Machine-learning estimates (not simulated directly):

compound	symmetry	system	theory	remark	result
Hf2MnCo6	C2/m	-	ML-DFT-r2SCAN	-	bulk modulus K 168 GPa
HgAl2SiAs4	I-42m	-	ML-r²SCAN+rVV10, averaged at 300 K	-	average hole effective mass 0.5 m_0
ordered Cs0.75K1.5Rb0.5Na0.25InCl6	Fm-3m	-	ML-DFT-r2SCAN	-	r2SCAN high-frequency relative permittivity 2.5
bilayer NbIrTe4	-	-	ML-r²SCAN+rVV10	this method failed a lab check	interlayer separation energy 0.36 J/m²
La6Ag5Cu	P-1	-	ML-DFT-r2SCAN	-	E_form -0.2 eV atom⁻¹
Bi3RhO6	P2/m	(10-1) slab, from the bulk band edges	ML-DFT-r2SCAN	-	E_vac − E_VBM 3.9 eV
MgBe2S3	Cc	substitutional copper on the magnesium site	ML-r²SCAN with HSE06 band edges	further charges may be stable	donor level (+/0) above E_v 0.5 eV
Tc5TiO4	I4/m	-	ML-DFT-r2SCAN	-	bulk modulus K 266 GPa
Cu3VSe4 (110) (P-43m) grown on GaAs (100) (F-43m)	-	-	ML-r²SCAN+rVV10 with HSE06 band edges	-	VBM of the film relative to the substrate -0.6 eV
Al2TiO5	Cmcm	-	ML-r²SCAN+U+rVV10	-	G-modulus 105 GPa
Hf2ZnInSbRu	P4/mmm	(111) slab	ML-DFT-r2SCAN	-	electron work function 4.1 eV
pyrite-type SiN2	-	substitutional hydrogen on the nitrogen site	ML-DD-RSH-CAM	further charges may be stable	donor level (+/0) above E_v 1.7 eV
amorphous 39.2HfO2-34.2WO3-15.2Ta2O5-11.4Nb2O5 (mol%)	-	-	ML-r²SCAN+rVV10	a learned potential made the glass	formation energy -2.9 eV atom⁻¹
interface between RuAl (110) and α-cristobalite-type SiO2 (101)	-	-	ML-r²SCAN+rVV10 with HSE06 band edges	-	n-type Schottky barrier 3.7 eV
amorphous Ti0.81Ge0.19O1.357N0.429	-	-	an ML model of a learned potential	-	mass per unit volume 4.4 g/cm3
CsBeVS3	R3m	(01-18) slab	ML-DFT-r2SCAN	-	electron work function 3.6 eV
Ba2Cd2As3	C2/m	calculated at 300 K	ML-r²SCAN+rVV10	-	k_L (no isotope scattering) 1.7 W/m·K
Na3NbO4	P-4n2	(210) surface, from the bulk band edges	ML-DFT-HSE06	-	E_vac − E_VBM 6.2 eV
KGaP2S7	C2	neutral missing gallium atom, Ga-rich limit	ML-r²SCAN+rVV10	-	formation energy E_f 4.1 eV
CdMn3Rh8S16	P-4m2	-	ML-r²SCAN+U	-	bulk modulus K 108 GPa
amorphous As60Sb15Te17Se8	-	-	ML-DFT-HSE06	a learned potential made the glass	estimated E_gap (excl. tail states) 1.4 eV
Ni3Ta/a-ZrO2 stack	-	-	ML-DFT-r2SCAN	a learned potential made the glass; this method failed a lab check	effective work function 4.2 eV
SrAl2S2Se2	Cccm	-	ML-r²SCAN and r²SCAN+rVV10	-	high-frequency relative permittivity 4.5
interface between Tl (0001) and YOF (0001)	-	-	ML-r²SCAN+rVV10	this method failed a lab check	work of separation (WoS) 0.3 J/m²
crystalline NbBiN2/a-Al2O3 stack, interfacial oxygen 7 nm⁻²	-	-	ML-DFT-r2SCAN	a learned potential made the glass	unrelaxed W_sep 2.9 J/m²
amorphous In54Ga32Sn14 oxide	-	-	ML-DFT-r2SCAN	a learned potential made the glass	zero-frequency dielectric constant 15
Y4Mo3O12	P-1	(120) slab	ML-RPBE	-	NH2 adsorption energy (RPBE) -0.4 eV
GaAs0.1875P0.8125/In0.5625Al0.4375P on ZnS0.9375Te0.0625(110)	-	-	ML-HSE06 with spin–orbit coupling	this method failed a lab check	VBM of the first layer relative to the second layer 0.1 eV
SrMo2O5	Cm	oxygen diffusing interstitially, path: the easiest	ML-r²SCAN on a learned potential's paths	-	barrier height for migration 0.7 eV
CsSn2Cl5	I4/mcm	-	ML-r²SCAN and r²SCAN+rVV10	-	high-frequency relative permittivity 3.9
Im-3m Li(100) on P63/mmc Zr(0001)	-	-	ML-r²SCAN+rVV10	this method failed a lab check	work of interfacial separation 1.7 J/m²
SrAsF7	P21/m	-	ML-DFT-r2SCAN	-	G-modulus 18 GPa